BaSrMg2Te2Se2 (Pm-3m) by ML-r²SCAN+rVV10 shifted to the HSE06 gap -> birefringence at 589 nm 0.028
Cs2Cu2ZrTe4 (C222) by ML-r²SCAN+rVV10 shifted to the HSE06 gap -> birefringence at 589 nm 0.177